| Crystal | Symmetry | Functional | Electronic permittivity |
|---|---|---|---|
| ScGa₆Al₅Nb₃O₂₄ | Cm | ML-r²SCANh | 4.1 |